# Surrogate-model predictions for known or invented materials (not simulated directly)

We ran ML-r²SCAN+rVV10 on double-layer GdAs₃ (remark: this method failed a lab check) and found that its work of adhesion (Wad) is 0.37 J/m².